a-Ga₀.₈₅Ge₀.₁₅O₁.₅₇₅ by ML-r²SCAN (remark: a learned potential made the glass) => static dielectric constant 10.8
Fm3̄m sodium sulfide (111) deposited on R3̄c calcium carbonate (101̄1) by ML-r²SCAN+rVV10 (remark: this method failed a lab check) => work of separation 0.61 J/m²
BaCo₂V₂O₈ (space group No. 148) by ML-r²SCAN+U => hole mass 5.6 m_e
gold(001)/tantalum pentoxide (111) interface by ML-r²SCAN+rVV10 with HSE06 band edges => electron barrier 1.50 eV
PbTiO3/AlScO3 on PbSnO3(001) by an ML model of a dielectric-dependent hybrid+SOC (remark: this method failed a lab check) => hole barrier from the first layer into the second 1.16 eV
bilayer CaAl₂Se₄ by ML-r²SCAN+rVV10 (remark: this method failed a lab check) => work of separation 0.243 J/m²
Cd₄BeO₅ (space group No. 36) by ML-r²SCANh => formation energy -1.51 eV/atom
Im-3m Cs(110) on F-43m GaAs(110) by ML-r²SCAN+rVV10 with HSE06 band edges (remark: this method failed a lab check) => electron barrier 0.37 eV
amorphous Sr57Nb36Hf7 oxide by ML-r²SCAN (remark: a learned potential made the glass) => static dielectric constant 14.8
Li₂Pr₁₂AlGa₇O₃₁ (space group No. 14) by ML-r²SCAN => formation energy -3.06 eV/atom
a-Y₀.₇₈Ti₀.₂₂O₁.₆₁ by ML-r²SCAN+rVV10 (remark: a learned potential made the glass) => density 4.94 g/cm³
amorphous Si77Mg19La4 oxynitride with 39% N by ML-HSE06 (remark: a learned potential made the glass) => predicted gap with tail states 4.38 eV
La₄Pt (space group No. 139), (103) slab by ML-r²SCAN+rVV10 => work function 2.99 eV
Co3P (space group P4/nmm), (001) surface by ML-RPBE => adsorption energy of C by RPBE 1.74 eV
a-Al₀.₃₆Si₀.₃₅Mg₀.₂₄Ta₀.₀₅O₁.₆₀₅ by an ML model of a learned potential => density 2.96 g/cm³
PdGe₁₅S₃₂ (space group No. 160) by ML-r²SCAN => formation energy -0.30 eV/atom
R-3m Sb(0001) on Fm-3m CaF2(111) by ML-r²SCAN+rVV10 (remark: this method failed a lab check) => work of separation 0.23 J/m²
P6₃/mmc molybdenum ditelluride (0001) deposited on P4/nmm BaHfN₂(001) by ML-r²SCAN+rVV10 (remark: this method failed a lab check) => work of separation 0.52 J/m²
Gd₂Mo₃Si₄ (space group No. 14), (100) slab by ML-r²SCAN => work function 4.07 eV
a-W₀.₅₂Zr₀.₃₅Si₀.₁₃O₂.₅₂ by ML-r²SCAN with HSE06's shift (remark: a learned potential made the glass; this method failed a lab check) => predicted Tauc gap 4.25 eV
Rh₅Ta (space group No. 123) by ML-r²SCAN => plasma frequency 6.05 eV
crystalline MoTa on amorphous ZrO2 with 4.5 O/nm² between them by ML-r²SCAN (remark: a learned potential made the glass) => unrelaxed work of separation 3.15 J/m²
a-Al₀.₆Si₀.₄O₁.₇/4H-SiC interface by ML-r²SCAN with hybrid band edges (remark: a learned potential made the glass; this method failed a lab check) => electron barrier 1.69 eV
cerium(111)/zirconium carbide (110) interface by ML-r²SCAN+rVV10 (remark: this method failed a lab check) => work of separation 4.01 J/m²
amorphous Si86Co14 oxynitride with 7% N by ML-r²SCAN+rVV10 (remark: a learned potential made the glass) => Young's modulus 76 GPa
MgAs₂F₁₂ (space group No. 5) by ML-r²SCAN and r²SCAN+rVV10 => electronic permittivity 2.01
CaCl₂·H₂O (space group No. 62), Si(Cl) defect by ML-r²SCAN with HSE06 band edges (remark: further charges may be stable) => transition level above valence band (0/-1) 3.72 eV
F4̄3m gallium antimonide (110) deposited on F4̄3m aluminum phosphide (100) by ML-r²SCAN+rVV10 (remark: this method failed a lab check) => work of separation 1.16 J/m²
MgI₂ (space group No. 227), (100) slab by ML-r²SCAN+U+rVV10 => ionization energy 6.54 eV
GaAs/In0.6875Al0.3125As on AlAs(001) by ML-HSE06+SOC (remark: this method failed a lab check) => electron barrier from the first layer into the second -0.14 eV
MnTiSiO₄(PuO₄) (space group No. 144) by ML-HSE06 => formation energy -2.79 eV/atom
ordered LiSr₀.₅Ca₀.₅Al₃N₄ (space group No. 84) by ML-r²SCAN => mean electron effective mass 0.69 m_e